Estimated by a model fitted to DFT

| compound | method | remark | work of separation [J/m²] |
|---|---|---|---|
| ErAuSn (110) [F4̄3m] with a HfC (100) [Fm3̄m] overlayer | ML-r2SCAN+rVV10 | this method failed a lab check: work of separation | 2 |
| In₂O₃ (110) [Ia3̄] with an YAg (110) [Pm3̄m] overlayer | ML-r2SCAN+rVV10 | this method failed a lab check: work of separation | 3.3 |
| P21/m HfS3(001) on C2/c SnNb2O6(100) | ML-r2SCAN+rVV10 | - | 0.2 |
| P63/mmc NbSe2(0001) on R-3c InBO3(10-14) | ML-r2SCAN+rVV10 | this method failed a lab check: work of separation | 0.4 |
| Fm-3m Pd(110) on Cmcm TiSi2(021) | ML-r2SCAN+rVV10 | - | 4.7 |
| Fm-3m ThN(100) on Pmmn Cu3Sn(100) | ML-r2SCAN+rVV10 | - | 2.1 |
| Ag (100) [Fm3̄m] with a Fe (111) [Im3̄m] overlayer | ML-r2SCAN+rVV10 | - | 2.3 |
| Ta (110)–Si-terminated Ti₃SiC₂ (0001) (312 MAX type) interface | ML-r2SCAN+rVV10 | this method has passed no lab check, and failed one on pairs that react | 5 |
| BaI₂ (101) [Pnma] with a Cu (110) [Fm3̄m] overlayer | ML-r2SCAN+rVV10 | this method failed a lab check: work of separation | 0.7 |
| F-43m ZnSe(111)A on Fm-3m Na2S(111) | ML-r2SCAN+rVV10 | - | 0.5 |
| YPtSb (110) [F4̄3m] with a Cu₁₅Si₄ (110) [I4̄3d] overlayer | ML-r2SCAN+rVV10 | this method failed a lab check: work of separation | 2.4 |
| Bi₄Se₃ (0001) [R3̄m] with a Hf (0001) [P6₃/mmc] overlayer | ML-r2SCAN+rVV10 | - | 3 |
| Ni(111) on IrO2(101) (rutile structure) | ML-r2SCAN+rVV10 | this method has passed no lab check, and failed one on pairs that react | 3.1 |
| Ge (100) [Fd3̄m] with a CuAl (001) [C2/m] overlayer | ML-r2SCAN+rVV10 | this method failed a lab check: work of separation | 2.5 |
| Pmn21 WTe2(001) on C2/m MgV2O6(001) | ML-r2SCAN+rVV10 | this method failed a lab check: work of separation | 0.3 |
| Sr₂NI (0001) [R3̄m] with a NiAl (110) [Pm3̄m] overlayer | ML-r2SCAN+rVV10 | this method failed a lab check: work of separation | 0.2 |
| P63mc ZnS(0001)B on Fm-3m BaF2(111) | ML-r2SCAN+rVV10 | - | 0.4 |
| P-3m1 Sc2C(0001) on P-3m1 Ag2F(01-11) | ML-r2SCAN+rVV10 | - | 4 |
| Ir (110) [Fm3̄m] with a TmIn₃ (100) [Pm3̄m] overlayer | ML-r2SCAN+rVV10 | - | 4.1 |
| CsGeI₃ (112̄0) [R3m] with a TlI (010) [Cmcm] overlayer | ML-r2SCAN+rVV10 | - | 0.1 |
| RuSb₂ (010) [Pnnm] with a RhSi (111) [P2₁3] overlayer | ML-r2SCAN+rVV10 | this method failed a lab check: work of separation | 2.9 |
| Zr(0001) on TaN-ended TaN(10−11) (tungsten carbide structure) | ML-r2SCAN+rVV10 | this method has passed no lab check, and failed one on pairs that react | 4.5 |
| RbErO₂ (101̄4) [R3̄m] with an IrSi (010) [Pnma] overlayer | ML-r2SCAN+rVV10 | this method failed a lab check: work of separation | 1.2 |
| Li (110) [Im3̄m] with a NbP (103) [I4₁md] overlayer | ML-r2SCAN+rVV10 | - | 2.3 |